{"compound": "Ti3Pt4Sb4", "space_group": "I-42m, No. 121", "system": "missing platinum atom", "method": "ML-r2SCAN with HSE06 band edges", "remark": "further charges may be stable", "charge-state transition level (0/−) referenced to the VBM [eV]": 0.79}
{"compound": "Ag2SnTe2Se", "space_group": "Cmc2_1, No. 36", "system": "missing silver atom", "method": "ML-HSE06 hybrid DFT", "remark": "further charges may be stable", "charge-state transition level (0/−) referenced to the VBM [eV]": 0.06}
{"compound": "CsTaB2O6", "space_group": "Pmn2_1, No. 31", "system": "oxygen-site nitrogen", "method": "ML-r2SCAN with HSE06 band edges", "remark": "further charges may be stable", "charge-state transition level (0/−) referenced to the VBM [eV]": 2.42}
{"compound": "GaAs", "space_group": "F-43m", "system": "Sn on Ga's site", "method": "ML-HSE06 hybrid DFT", "remark": "further charges may be stable", "charge-state transition level (0/−) referenced to the VBM [eV]": 1.62}
{"compound": "ZrO2", "space_group": "P-3m1, No. 164", "system": "oxygen-site nitrogen", "method": "ML-r2SCAN+rVV10 with HSE06 band edges", "remark": "further charges may be stable", "charge-state transition level (0/−) referenced to the VBM [eV]": 2.07}
{"compound": "Ba2MgWO6", "space_group": "Fm-3m", "system": "Bi on Mg's site", "method": "ML-r2SCAN with HSE06 band edges", "remark": "further charges may be stable", "charge-state transition level (0/−) referenced to the VBM [eV]": 4.16}
{"compound": "BaCaMgTe3", "space_group": "R3m, No. 160", "system": "missing tellurium atom", "method": "ML-HSE06 hybrid DFT", "remark": "further charges may be stable", "charge-state transition level (0/−) referenced to the VBM [eV]": 2.38}
{"compound": "Al2Mo3N6", "space_group": "P6_322, No. 182", "system": "missing molybdenum atom", "method": "ML-r2SCAN with HSE06 band edges", "remark": "further charges may be stable", "charge-state transition level (0/−) referenced to the VBM [eV]": 0.17}
{"compound": "Sr2CrN3", "space_group": "P-1", "system": "C on N's site", "method": "ML-r2SCAN with HSE06 band edges", "remark": "further charges may be stable", "charge-state transition level (0/−) referenced to the VBM [eV]": 1.30}
{"compound": "PbLa2ZnS5", "space_group": "I4/mcm, No. 140", "system": "lead-site hafnium", "method": "ML-DD-RSH-CAM", "remark": "further charges may be stable", "charge-state transition level (0/−) referenced to the VBM [eV]": 2.49}
{"compound": "Ag2Zn3F8", "space_group": "C2/m", "system": "Li on Zn's site", "method": "ML-DD-RSH-CAM", "remark": "further charges may be stable", "charge-state transition level (0/−) referenced to the VBM [eV]": 2.75}
{"compound": "Sr3Al3Si2AsO14", "space_group": "P321, No. 150", "system": "missing arsenic atom", "method": "ML-r2SCAN with HSE06 band edges", "remark": "further charges may be stable", "charge-state transition level (0/−) referenced to the VBM [eV]": 2.19}
{"compound": "BaHfF6", "space_group": "Cmme", "system": "Ta on Hf's site", "method": "ML-HSE06 hybrid DFT", "remark": "further charges may be stable", "charge-state transition level (0/−) referenced to the VBM [eV]": 8.63}
{"compound": "SrSnO3", "space_group": "Pnma, No. 62", "system": "tin-site gallium", "method": "ML-r2SCAN with HSE06 band edges", "remark": "further charges may be stable", "charge-state transition level (0/−) referenced to the VBM [eV]": 1.03}
{"compound": "Cu2CdSnTe2S2", "space_group": "C2, No. 5", "system": "missing tin atom", "method": "ML-HSE06 hybrid DFT", "remark": "further charges may be stable", "charge-state transition level (0/−) referenced to the VBM [eV]": 0.63}
{"compound": "double perovskite La2MgPtO6", "system": "oxygen-site nitrogen", "method": "ML-HSE06 hybrid DFT", "remark": "further charges may be stable", "charge-state transition level (0/−) referenced to the VBM [eV]": 1.71}
{"compound": "Tl2GeF6", "space_group": "P-3m1", "system": "interstitial Ge", "method": "ML-r2SCAN with HSE06 band edges", "remark": "further charges may be stable", "charge-state transition level (0/−) referenced to the VBM [eV]": 4.54}
{"compound": "MgCdGe2As4", "space_group": "I-4, No. 82", "system": "cadmium-site lithium", "method": "ML-HSE06 hybrid DFT", "remark": "further charges may be stable", "charge-state transition level (0/−) referenced to the VBM [eV]": 0.01}
{"compound": "Bi25GaO39", "space_group": "P1, No. 1", "system": "bismuth-site carbon", "method": "ML-r2SCAN with HSE06 band edges", "remark": "further charges may be stable", "charge-state transition level (0/−) referenced to the VBM [eV]": 2.20}
{"compound": "Cu2InBSe4", "space_group": "I-4, No. 82", "system": "indium-site zinc", "method": "ML-DD-RSH-CAM", "remark": "further charges may be stable", "charge-state transition level (0/−) referenced to the VBM [eV]": 0.19}
{"compound": "NaSn2AlO4", "space_group": "I-42m, No. 121", "system": "sodium on the tin site", "method": "ML-r2SCAN with HSE06 band edges", "remark": "further charges may be stable", "charge-state transition level (0/−) referenced to the VBM [eV]": 0.61}
{"compound": "Y2WO6", "space_group": "P4_2/mnm, No. 136", "system": "yttrium-site antimony", "method": "ML-HSE06 hybrid DFT", "remark": "further charges may be stable", "charge-state transition level (0/−) referenced to the VBM [eV]": 3.74}
{"compound": "Cu2ZnSiTe2S2", "space_group": "C2, No. 5", "system": "silicon-site cobalt", "method": "ML-HSE06 hybrid DFT", "remark": "further charges may be stable", "charge-state transition level (0/−) referenced to the VBM [eV]": 0.16}
{"compound": "Li4HfTi2Ge2O12", "space_group": "P3m1, No. 156", "system": "missing hafnium atom", "method": "ML-r2SCAN with HSE06 band edges", "remark": "further charges may be stable", "charge-state transition level (0/−) referenced to the VBM [eV]": 1.56}
{"compound": "CaTa2O6", "space_group": "Pmc2_1, No. 26", "system": "calcium-site chromium", "method": "ML-r2SCAN with HSE06 band edges", "remark": "further charges may be stable", "charge-state transition level (0/−) referenced to the VBM [eV]": 4.23}
{"compound": "ordered Hg0.75Zn0.25S", "space_group": "Pmn2_1, No. 31", "system": "missing zinc atom", "method": "ML-HSE06 hybrid DFT", "remark": "further charges may be stable", "charge-state transition level (0/−) referenced to the VBM [eV]": 0.72}
{"compound": "Ca2BrF3", "space_group": "R-3m", "system": "Br vacancy", "method": "ML-r2SCAN+rVV10 with HSE06 band edges", "remark": "further charges may be stable", "charge-state transition level (0/−) referenced to the VBM [eV]": 5.79}
{"compound": "CdBeSe2", "space_group": "R3m", "system": "Be vacancy", "method": "ML-HSE06 hybrid DFT", "remark": "further charges may be stable", "charge-state transition level (0/−) referenced to the VBM [eV]": 0.52}
{"compound": "Er2MgSe4", "space_group": "Fd-3m", "system": "Zn on Mg's site", "method": "ML-HSE06 hybrid DFT", "remark": "further charges may be stable; 4f levels left out", "charge-state transition level (0/−) referenced to the VBM [eV]": 2.65}
{"compound": "orthorhombic perovskite KCaF3", "system": "fluorine-site platinum", "method": "ML-r2SCAN with HSE06 band edges", "remark": "further charges may be stable", "charge-state transition level (0/−) referenced to the VBM [eV]": 5.42}
{"compound": "ScBO3", "space_group": "R-3c", "system": "Ga on B's site", "method": "ML-HSE06 hybrid DFT", "remark": "further charges may be stable", "charge-state transition level (0/−) referenced to the VBM [eV]": 5.54}
{"compound": "Mg2V2O7", "space_group": "P2_1/c, No. 14", "system": "magnesium-site lithium", "method": "ML-DD-RSH-CAM", "remark": "further charges may be stable", "charge-state transition level (0/−) referenced to the VBM [eV]": 2.09}